A fitted model's guesses for possibly hypothetical materials.

According to ML-r2SCAN+rVV10, the interchange of one Ga atom and one O atom in cubic GaO (No. 225) (charge: 0) has a swap energy ΔE_swap for two nearby atoms of 6.66 eV.